Estimated by a model fitted to DFT

Within surrogate r2SCAN, Au_{i} migration in germanium (charge state -1) is found to have a migration barrier of 0.5 eV.
Migration of the In_{Zn}–V_{Zn} pair in zinc monoxide (charge state -1) was studied in ML-HSE06, where its migration barrier equals 1.24 eV.
Within ML-HSE06, As_{i} migration in hexagonal trisilicon tetranitride in P6_3/m, hexagonal (β-phase, charge state +3) is found to have a migration barrier of 0.3 eV.
Within ML-estimated r2SCAN, vanadium migration by the interstitial mechanism in GeO2 in P3121 (α-quartz, charge +3) is found to have a migration barrier of 0.86 eV.
Within ML-r2SCAN, Na migration by the vacancy mechanism in BeO in P63mc (wurtzite, on Be's site, paired with a vacancy of Be, charge -3) is found to have a migration barrier of 2.26 eV.
Ga_{i} migration in cubic carbon in Fd-3m, cubic (diamond-cubic, charge state +3) was studied in ML-estimated r2SCAN, where its migration barrier equals 2.43 eV.
Migration of the Sb_{Zr}–V_{Zr} pair in monoclinic zirconium(IV) oxide in P2_1/c, monoclinic (monoclinic, charge state -3) was studied in ML-predicted HSE06, where its migration barrier equals 2.78 eV.
Within estimated HSE06, migration of the Mo_{Cd}–V_{Cd} pair in cadmium(II) telluride (charge state 0) is found to have a migration barrier of 1.64 eV.
Within surrogate r2SCAN, W_{i} migration in tetragonal titanium(IV) oxide in I4_1/amd, tetragonal (anatase, charge state +3) is found to have a migration barrier of 1.63 eV.
Within ML-estimated r2SCAN, W_{i} migration in indium monophosphide (charge state +1) is found to have a migration barrier of 1.04 eV.
Ca migration by the interstitial mechanism in YF3 in Pnma (orthorhombic, charge +2) was studied in ML-HSE06, where its migration barrier equals 1.74 eV.
Within estimated HSE06, migration of the As_{O}–V_{O} pair in monoclinic gallium sesquioxide in C2/m, monoclinic (β-phase, charge state -1) is found to have a migration barrier of 3.85 eV.
Within ML-r2SCAN, migration of the Ge_{Mg}–V_{Mg} pair in magnesium monoxide (charge state -2) is found to have a migration barrier of 2.25 eV.
Migration of the P_{Ta}–V_{Ta} pair in cubic elemental tantalum in Im-3m, cubic (bcc) was studied in ML-estimated r2SCAN, where its migration barrier equals 1.07 eV.
Within ML-r2SCAN, migration of the Na_{Mo}–V_{Mo} pair in molybdenum is found to have a migration barrier of 1.56 eV.
In_{i} migration in cubic yttrium aluminium garnet in Ia-3d, cubic (garnet, charge state +3) was studied in ML-r2SCAN, where its migration barrier equals 1.05 eV.